Machine-learning estimates, not calculations

crystal  space group  system  method  result
CuAu-I ordered InGaAs2  P-4m2  N on As's site next to P on In's site, an ordered alloy  estimated HSE06  equilibrium binding energy at the conduction band's bottom 0.56 eV
α-Al2O3  -  vacancy left by a missing Al atom adjacent to the Cu_i defect  ML-HSE06  binding energy of the neutral pair 11.5 eV
rock-salt MgO  -  Li_Mg-N_i complex  estimated HSE06  pair binding energy (Li_Mg(-1) + N_i(+1) → Li_Mg–N_i(0)) 1.19 eV
monoclinic Ga2O3  -  Na at a Ga site next to a Na atom at an interstitial site  surrogate HSE06  complex binding energy for total charge 0 0.93 eV
InGaZnO4  P2/m  B at a site normally held by Zn directly beside Mg occupying one Ga site, an ordered alloy  ML-predicted HSE06  binding energy (positive if they attract) (B_Zn(+1) + Mg_Ga(-1) → B_Zn–Mg_Ga(0)) 0.53 eV
cubic Y2O3  -  Si_Y substitutional defect and the Cd_Y substitutional defect on neighbouring sites  estimated HSE06  binding energy of the +3 complex 0.41 eV
wurtzite BeO  P63mc  H at an interstitial site as a nearest neighbour of Lu substituting for Be  ML-predicted HSE06  binding energy of the complex formed via Lu_Be(+1) + H_i(-1) → Lu_Be–H_i(0) 1.84 eV
diamond-cubic Ge  -  As on Ge's site next to interstitial C  ML-HSE06  binding energy (positive if they attract) (As_Ge(+1) + C_i(-1) → As_Ge–C_i(0)) 0.62 eV
zinc-blende SiGe  F-43m  extra, interstitial F atom beside Mg at a Si site, an ordered alloy  ML-estimated HSE06  binding energy (positive if they attract) (between neutral defects) 1.63 eV
monoclinic ZrO2  -  In on Zr's site next to N on O's site  ML-HSE06  binding energy at E_F = the conduction band's bottom -0.17 eV
bixbyite In2O3  Ia-3  Ge on In's site next to Ta on In's site  ML-predicted HSE06  binding energy (positive if they attract) (between neutral defects) -0.49 eV
3C-SiC  F-43m  interstitial Cu next to interstitial Fe  ML-estimated HSE06  reaction energy gain for Cu_i(+1) + Fe_i(0) → Cu_i–Fe_i(+1) 0.57 eV
2H-WSe2  P63/mmc  nearest-neighbour configuration of F occupying one Se site and the W monovacancy  ML-HSE06  complex binding energy for total charge -2 2.27 eV
Si-I  -  one Sc atom in place of a host Si atom as a nearest neighbour of an extra Cr atom between lattice sites  ML-estimated HSE06  binding energy associated with Sc_Si(-1) + Cr_i(+1) → Sc_Si–Cr_i(0) 0.86 eV
zinc-blende ZnS  -  interstitial hydrogen beside selenium at a sulfur site  surrogate HSE06  binding energy (positive if they attract) (between neutral defects) 0.12 eV
monoclinic HfO2  -  V_O-Cu_i complex  estimated HSE06  binding energy (positive if they attract) (v_O(0) + Cu_i(+1) → v_O–Cu_i(+1)) 1.59 eV
wurtzite AlN  -  Re replacing an Al atom beside Fe in place of one Al atom  surrogate HSE06  binding energy for E_F pinned at the conduction band's bottom 0.02 eV
zinc-blende GaAs  F-43m  Sc on the Ga sublattice as a nearest neighbour of Be at a site normally held by Ga  surrogate HSE06  E_B (neutral) 0.03 eV
α-quartz SiO2  -  Sn_Si-Zn_Si pair  surrogate HSE06  neutral-state association energy 0.56 eV
β-Si3N4  -  complex of a single Al atom replacing Si and a single Ta atom replacing Si at nearest-neighbour separation  ML-HSE06  binding energy (positive if they attract) (Fermi level at the conduction band's bottom) -0.91 eV
cuprite (Cu2O)  -  H at an interstitial site and substitutional Na on the Cu site side by side  ML-HSE06  binding energy with the Fermi level at the conduction band's bottom 0.24 eV
wurtzite GaN  -  substitutional Hf on the Ga site in the first coordination shell of a single N vacancy  ML-estimated HSE06  defect-pair binding energy for Hf_Ga(+1) + v_N(-1) → Hf_Ga–v_N(0) 1.16 eV
Si2N2O  Cmc21  Cl_N-N_O complex  surrogate HSE06  association energy for Cl_N(+2) + N_O(-1) → Cl_N–N_O(+1) 1.76 eV
cubic diamond (C)  -  As on C's site next to Mn on C's site  ML-estimated HSE06  fixed-charge binding energy (q = 0) 2.06 eV
anatase TiO2  I41/amd  fluorine substituting for oxygen next to scandium on the titanium site  surrogate HSE06  binding energy at E_F = the conduction band's bottom 0.16 eV
α-quartz GeO2  P3121  Ga on Ge's site next to P on Ge's site  ML-predicted HSE06  complex binding energy, Ga_Ge(0) + P_Ge(+1) → Ga_Ge–P_Ge(+1) 0.46 eV
alpha-SnO  P4/nmm  first-neighbour pair formed by the Cl_O substitutional defect and interstitial Cu  surrogate HSE06  stabilization energy of the pair in Cl_O(+1) + Cu_i(+1) → Cl_O–Cu_i(+2) -0.16 eV
ceria (CeO2)  Fm-3m  interstitial Cu atom paired with a single Mn atom replacing Ce at nearest-neighbour distance  ML-estimated HSE06  fixed-charge binding energy for Mn_Ce(-3) + Cu_i(+1) → Mn_Ce–Cu_i(-2) 1.6 eV
hafnon, HfSiO4  -  Be at a Si site paired with an extra, interstitial Fe atom  ML-predicted HSE06  binding energy (Fermi level at the valence band's top) 1.44 eV
zinc-blende InP  -  complex of one Co atom in an interstitial position and Nb occupying one In site at nearest-neighbour separation  ML-HSE06  complex binding energy for total charge +2 -0.13 eV
h-BN  P63/mmc  complex of a F_N substitution and substitutional Sb on the B sublattice  estimated HSE06  binding energy with pair and constituents neutral 3.75 eV
rhombohedral LaAlO3  -  B on the La sublattice with the Ni-on-La substitution as its nearest neighbour  ML-HSE06  complex binding energy for total charge -3 0.86 eV